Estimates, from a fitted model

ML-estimated lattice constant a [Angstrom]
Cs2 Eu1 F6 Rb1 (Fm-3m, #225) 9.42
Br1 Ho1 O4 Tm2 (P4/mmm, #123) 4.434
Lu1 Mg2 (P6$_{3}$/mmc, #194) 5.933
Co2 S4 Zn1 (Fd-3m, #227) 10.11
NiPt0.96Au0.04 (P4/mmm) 3.111
Rb2NbBr6 (Fm-3m) 10.79
Cs1 Gd1 Se2 (P6$_{3}$/mmc, #194) 4.249
Al1 Rh1 Sc1 (P6$_{3}$/mcm, #193) 7.05
Ge13 Y1 (Fm-3c, #226) 8.87
Co41 W8 (R-3, #148) 5.558
C2 Sb1 V2 (I4/mmm, #139) 3.292
AlCu(ZrN)4 (P-43m) 4.624
H$_{10}$HgC$_{6}$Cl (P4$_{1}$, #76) 10.65
Ag1 Ir1 Sn1 (P6/mmm, #191) 4.794
Hg2 Sm1 (P-3m1, #164) 4.697
Ba3Gd2O5Br2 (I4/mmm) 4.333
Ca1 Lu1 (Pm-3m, #221) 3.927
KCl0.97Br0.03 (Fm-3m) 6.64
Cd1 Co2 F7 K1 (Fd-3m, #227) 9.13
As2 Cr2 Nd1 (I4/mmm, #139) 3.906
As6 Mn3 S20 (Fm-3m, #225) 8.28
Ag1 B1 Fe1 N2 O11 (P6$_{1}$22, #178) 8.47
B1 O9 W1 Y3 (P6$_{3}$, #173) 8.60
CuMg2GaS4 (I-4) 5.438
Hf2 Ir5 Sn2 V1 (P4/mbm, #127) 7.32
TaGePt2 (Fm-3m) 6.304
Dy6 Mg1 Te2 (P-62m, #189) 8.63
Co1 Eu2 O6 W1 (Fm-3m, #225) 6.262
Al1 Cr2 Ni1 (F-43m, #216) 5.439
Al1 Bi1 Cu1 (P6$_{3}$mc, #186) 4.750
O6 Se1 Zn3 (R3, #146) 8.61
rock-salt GdO 4.945